Machine-learning estimates, not calculations

## 4H-silicon carbide, defect pair of Na in an interstitial position and O replacing C
ML-estimated hybrid DFT (HSE06) results
association energy for O_C⁺ + Naᵢ⁺ ⇌ (O_C–Naᵢ)²⁺ (positive if bound): 0.03 eV